Surrogate-model predictions

Within ML-predicted r2SCAN+rVV10, a film of Ba3SnO(110) (Pm-3m) on VTc(110) (Pm-3m) is found to have a work per unit area to separate the interface into two free surfaces of 1.27 J m⁻².

Within ML-predicted r2SCAN+rVV10, a film of YP(100) (Fm-3m) on InP(100) (F-43m) (remark: this method failed a lab check: work of separation) is found to have a work per unit area to separate the interface into two free surfaces of 1.32 J m⁻².

a film of TaAs2(20-1) (C2/m) on InGaAs2(100) (P-4m2) [zincblende (110)] was studied in ML-predicted r2SCAN+rVV10 (remark: this method failed a lab check: work of separation), where its work per unit area to separate the interface into two free surfaces equals 1.02 J m⁻².

Within ML-predicted r2SCAN+rVV10, P-3m1 Sb2Te(0001) on R-3m Bi2Te2S(0001) (remark: this method failed a lab check: work of separation) is found to have a work per unit area to separate the interface into two free surfaces of 0.36 J m⁻².